Surrogate-model predictions (not first-principles results)

At the ML-r2SCAN+rVV10 level, non-crystalline Si0.68Al0.32O1.293N0.365 (remark: a learned potential made the glass) shows an E of 121 GPa.
At the ML-r2SCAN+rVV10 level, amorphous Zn80Sn12Nb8 oxide (remark: a learned potential made the glass) shows an E of 99 GPa.